Estimates, from a fitted model

For each compound: ML-estimated thermal conductivity [W/(m K)]; ML-estimated polycrystalline shear modulus [gigapascals]
AsO₃Sr, 2.03 34
Mg₂Ge₀.₅₄Si₀.₄₆, 4.04 47
B₀.₁C₀.₉, 243 310
LiY0.14Lu0.86F4, 3.92 35
Bi₆Se₁₀Sn, 0.73 21
Ba2Tb0.8Zn0.2MoO6 (I4/m), 1.88 61
MnBAs₂H₈C₂O₈, 1.64 14
F₁₃HfSm₃, 1.96 39